A machine-learned model estimated all of the following values to approximate the stated functional; they are not calculations or measurements. Some random noise has been added.

Based on ML-estimated HSE06, the defect-pair binding energy for the nearest-neighbour pair of Sb on the O sublattice and Ba at a site normally held by Zn in ZnO (P63mc) (remark: all defects neutral) is estimated at about -0.5 eV.
Within ML-estimated r2SCAN, the relaxed work of separation (impurity left on the energetically preferred surface) for the interface between W(110) and C-ended ζ-Fe2N-type W2C(110) containing S at a coverage of 0.55 ML (remark: not checked against measurements) comes to 0.8 J/m2.
The predicted binding energy (separated minus paired, all defects neutral) for monolayer MoSe2 with an added Ti atom on top of the layer sitting right next to P on the Se sublattice, using ML-estimated HSE06, is 1.7 eV.
The ML-estimated r2SCAN number for the segregation energy (minimum dopant energy over interface sites minus its energy within the semiconductor) of the P_Si substitutional defect where K (bcc) meets SiGe(110) (remark: an idealized interface) is about -1.7 eV.
For an interstitial Zn atom and a single Sr atom replacing Si side by side in SiGe, ordered as zinc blende (the real alloy is random) (remark: all defects neutral), we find the ML-estimated HSE06 defect-pair binding energy to be 2.6 eV.
In ML-estimated r2SCAN, the interfacial work of separation (both surfaces relaxed, impurity retained by the one that binds it more strongly) associated with the Ce(001)/Ta2C(01-11) (anti-CdI2 structure) junction incorporating 6.7e14 atoms/cm² of S (remark: not checked against measurements) is 1.9 J/m².
For an interface between amorphous Hf0.9Si0.1O1.45N0.36 and SiGe(001) containing the S-on-Si substitution (remark: an idealized interface; a learned potential made the glass), we find the ML-estimated r2SCAN segregation energy (dopant energy at the best interface site minus that inside the semiconductor) to be -1.2 eV.
Within ML-estimated r2SCAN, the interface segregation energy (referenced to the dopant inside the semiconductor, negative if the best interface site attracts it) for the Ni3Ge/SiGe(001) heterointerface hosting one Fe atom in an interstitial position (remark: an idealized interface) comes to -1.9 eV.
Note that the ML-estimated HSE06 vacancy-dopant cluster binding energy (amount by which the neutral cluster lies below all its isolated neutral parts) for a single ZnAl2V defect in silicon is 4.24 eV.
The short answer is that the ML-estimated HSE06 binding energy (cost of moving the two defects far apart, all species neutral) for the nearest-neighbour configuration of an empty O lattice site and a single Sb atom replacing O in Cu2O (Pn-3m) is about 1.4 eV.
This section concerns Au at an interstitial site and Bi substituting for O on neighbouring sites in ZrO2 (P21/c), whose neutral-state binding energy in ML-estimated HSE06 is 1.0 eV.
We consider the first-neighbour pair formed by substitutional Ru and interstitial Zn in silicon, for which the ML-estimated HSE06 pairing energy (isolated neutral defects minus neutral pair, positive if bound) is about 2.6 eV.
